Estimates, from a fitted model

ML-estimated high-frequency dielectric constant
Fe0.7Co0.3Se = 11.7
KSrSb = 6.9
Co0.94Fe0.06O (Fm-3m, #225) = 5.4
MnF4 = 2.79
TaNdS4 = 8.9